{"formula": "Ag2TiCr2Se6", "sg": "Cmmm, #65", "case": "(010) surface, from the bulk band edges", "xc": "ML-HSE06", "valence band maximum below the vacuum level [eV]": 4.9}
{"formula": "Cs4U3NpS8", "sg": "R-3m", "xc": "ML-HSE06", "estimated E_gap [eV]": 0.3}
{"formula": "a-Ge-S-Se-Te (23 at.% S, 18 at.% Se and 11 at.% Te, balance Ge)", "xc": "ML-r2SCAN with HSE06's shift", "remark": "a learned potential made the glass; this method failed a lab check", "estimated E_g (Tauc) [eV]": 0.8}
{"formula": "amorphous silicon tantalum aluminum oxide (Si0.61Ta0.35Al0.04O2.155)", "xc": "ML-HSE06", "remark": "a learned potential made the glass", "estimated gap with tail states [eV]": 5.1}